Calculated results with some random noise added

formula, space group, case, theory, remark, result
monoclinic ZrO2, -, Ta on the Zr sublattice in the first coordination shell of the Ga-on-Zr substitution, approximate HSE06, the host may rearrange around Ga_Zr–Ta_Zr(+2); the host may rearrange around Ga_Zr(+1), energy released by the reaction Ga_Zr(+1) + Ta_Zr(+1) → Ga_Zr–Ta_Zr(+2) -0.17 eV
GeO2, -, "He atom at an interstitial site, q = 0, α-quartz", approximate r2SCAN, -, migration energy (along [0 0 1]) 0.28 eV
silicon, -, Au_Si-S_Si complex, approximate HSE06, -, binding energy of the pair in charge state 0 1.86 eV
2H-WS2, P63/mmc, Ta on the W sublattice next to a single W vacancy, approximate HSE06, -, (-1/-2) level measured from the valence band maximum 0.36 eV
4H-SiC, -, C on the Si site paired with Cl at a C site, approximate HSE06, C_Si–Cl_C(-1) can rearrange into a lower defect; C_Si–Cl_C can rearrange into a lower defect, binding energy (positive if they attract) (C_Si(0) + Cl_C(-1) → C_Si–Cl_C(-1)) 2.5 eV
monoclinic HfO2, P21/c, nearest-neighbour configuration of the Nb_Hf substitutional defect and substitutional F on the O site, approximate HSE06, -, binding energy for E_F pinned at the host's own trapped hole's level -0.47 eV
zinc-blende ZnTe, -, Al_Zn-P_Te complex, approximate HSE06, -, binding energy (attraction positive) for Al_Zn(+1) + P_Te(-1) → Al_Zn–P_Te(0) 0.45 eV
HfZrO4, Pc, "Al on Hf's site next to Al on Hf's site, an ordered alloy", approximate HSE06, the host may rearrange around Al_Hf–Al_Hf(0), 0/-2 thermodynamic level (from VBM) 1.41 eV
monoclinic Ga2O3, -, Al_Ga-N_O complex, approximate HSE06, -, binding energy for all-neutral constituents -0.21 eV
Pt, Fm-3m, "W hopping via vacancies, fcc, on Pt's site, paired with a vacancy of Pt", approximate r2SCAN, -, rate-limiting migration barrier (in all three dimensions) 2.5 eV
h-BN, P63/mmc, carbon atom occupying a boron site beside substitutional carbon on the boron sublattice, approximate HSE06, -, binding energy of the pair in charge state +1 0.03 eV
La2O3, P-3m1, "interstitial Pt, q = +2, hexagonal", approximate HSE06, -, kinetic barrier to long-range diffusion (within the (0 0 1) plane) 2.65 eV
cubic diamond (C), -, nearest-neighbor pair of tin at a carbon site and sulfur in place of one carbon atom, approximate HSE06, -, binding energy (positive if they attract) (Fermi level at mid-gap) -1.03 eV
α-Al2O3, -, C atom occupying an Al site next to interstitial H, approximate HSE06, C_Al–H_i(-2) has rearranged away from the named sites, transition level above valence band (0/-2) 5.71 eV
zircon (ZrSiO4), -, Y occupying one Zr site next to the P_Si substitutional defect, approximate HSE06, -, binding energy with pair and constituents neutral 5.91 eV
TiC, -, "vacancy-mediated Mn_Ti (V_Ti partner), rock-salt", approximate r2SCAN, "The search reached its limit of time before it had tried every likely hop, so a lower path is likelier than usual; The C atoms round a vacancy of Ti can bond to each other in many ways, of which a search meets only some", migration enthalpy (in all three dimensions) 7 eV